* Cs3Sr2UTe6 (C2/m): ML-r2SCAN and r2SCAN+rVV10 static dielectric constant 10.8
* ZrO(SO3) (Pnma): ML-r2SCAN+D4 static dielectric constant 12.2
* As2Te3 (P-3m1): ML-r2SCAN and r2SCAN+rVV10 static dielectric constant 204
* Si2Se3 (P4/ncc): ML-r2SCAN and r2SCAN+rVV10 static dielectric constant 6.6